Surrogate-model predictions

La2Hf2O7(110)/PbTi3O7(100) by ML-predicted r2SCAN+rVV10 => work of separation 1.36 J/m^2
Pm-3m Ba3SnO(100) on R-3m Sb(0001) by ML-predicted r2SCAN+rVV10 => work of separation 1.13 J/m^2
NiAs(10-10)/TaMoN(001) by ML-predicted r2SCAN+rVV10 => work of separation 1.3 J/m^2
TiSi2(111) (Fddd)/Pb(100) by ML-predicted r2SCAN+rVV10 => work of separation 1.13 J/m^2
fcc Co(100)/Mo3Te4(11-20) by ML-predicted r2SCAN+rVV10 => work of separation 1.59 J/m^2
CuAu3(100)/Pt(111) by ML-predicted r2SCAN+rVV10 => work of separation 3.57 J/m^2
NiB(110)/Ti3InN(100) by ML-predicted r2SCAN+rVV10 => work of separation 4.3 J/m^2
ZnSnP2(101)/SrMoO4(101) by ML-predicted r2SCAN+rVV10 => work of separation 0.53 J/m^2
R32 Ni3Se2(10-11) on F-43m NiMnSb(100) by ML-predicted r2SCAN+rVV10 => work of separation 2.29 J/m^2
CsBr(110)/MgGeAs2(001) by ML-predicted r2SCAN+rVV10 => work of separation 0.31 J/m^2
P21/c Co2Al9(101) on P63/mmc Ru(0001) by ML-predicted r2SCAN+rVV10 => work of separation 4.23 J/m^2
ZrRu(111)/Ti2C(111) by ML-predicted r2SCAN+rVV10 => work of separation 4.62 J/m^2